Estimates from a network trained on simulations for materials that may not exist:

ML-r²SCAN+U and HSE06 run on BaHf2(AsO4)2 [No. 148] finished: electronic contribution to the dielectric constant = 3.5
ML-DD-RSH-CAM run on Cu2HgGeS4 [No. 31], substitutional N impurity at the S site (remark: further charges may be stable) finished: acceptor ionization energy (0/-) = 1.1 eV
ML-r²SCAN+rVV10 run on CsHoS2 [No. 166] finished: bulk modulus B = 49 GPa
ML-r2SCAN run on Tm on ZnO(0001) finished: interfacial energy = -7.1 J/m²
ML-PBEsol run on Co5Pt [No. 38] finished: electron-phonon resistivity at 300 K = 5 micro-ohm cm
ML-HSE06 run on FeInV2O8 [No. 12] finished: estimated bandgap = 3.6 eV
ML-HSE06 + spin-orbit coupling run on In0.1875Ga0.8125As0.6875Sb0.3125–In0.125Ga0.875As0.625P0.375 heterointerface (substrate: InP(001)) (remark: this method failed a lab check) finished: VBO (In0.1875Ga0.8125As0.6875Sb0.3125 relative to In0.125Ga0.875As0.625P0.375) = 0.2 eV
ML-r²SCAN and r²SCAN+rVV10 run on Cs2Sr3Zn2SnSeS7 [No. 11] finished: static k value = 10
an ML model of the study of a defect (r²SCAN, against HSE06's band edges) run on Y3ScO6 [No. 73], interstitial Co atom (remark: further charges may be stable) finished: E_f(defect) at E_F = (E_V + E_C)/2 for the most favorable chemical potentials = 2.2 eV
ML-r²SCAN+rVV10 run on Ba2Ag2SeS2 [No. 12] finished: bulk modulus B = 48 GPa
ML-r2SCAN run on melt-quenched amorphous Ga–Si–O (19.4 at.% Ga, 17.2 at.% Si and 63.4 at.% O) (remark: a learned potential made the glass) finished: zero-frequency dielectric constant = 6.9
ML-r2SCAN run on a-CoNbSi (atomic ratio Co:Nb:Si = 89:7:4) (remark: a learned potential made the glass; the modulus is about 15% above a fully relaxed glass's) finished: Young's modulus = 162 GPa
ML-r2SCAN run on K2Li2PO4 [No. 13] finished: formation energy = -2.3 eV per atom
ML-r2SCAN run on CaZrZnGeO6 [Cc] finished: lattice contribution to the thermal conductivity at 300 K (directional average, single isotope per element, r2SCAN + BTE) = 3.0 W/mK
ML-r²SCAN+U run on V3CoP6O24 [No. 1] finished: G = 43 GPa
ML-r2SCAN run on ScVNi6 [No. 123] finished: bulk modulus B = 197 GPa
ML-r²SCAN+rVV10 run on Al(111)/1L phosphorene finished: work of adhesion W_adh for rigid separation = 0.7 J/m²
ML-r2SCAN run on Na3(TeO4)F [No. 140] (remark: without LO-TO splitting) finished: highest phonon wavenumber at q = 0 (without LO–TO splitting) = 829 cm-1
ML-r²SCAN+rVV10 run on Os(0001) on top of V2O5(001) (remark: this method failed a lab check) finished: interfacial work of separation = 1.1 J/m²
ML-r²SCAN+rVV10 run on RuAl(110) on top of rutile-structured SiO2(110) (remark: this method failed a lab check) finished: interfacial work of separation = 1.2 J/m²
ML-RPBE run on (201) Pu2Si2In surface [No. 127] finished: RPBE adsorption energy of O = -1.7 eV
ML-r²SCAN+rVV10 with HSE06 band edges run on V(110) on top of HfSiO4(101) finished: electron barrier height = 2.6 eV
ML-r²SCAN+rVV10 run on I4/mmm In(110) on Fd-3m ZnRh2O4(100) (remark: this method failed a lab check) finished: interfacial work of separation = 2.7 J/m²
ML-r²SCAN+rVV10 run on Co(H3PO4)2(H2PO4)2 [No. 56] finished: G = 20 GPa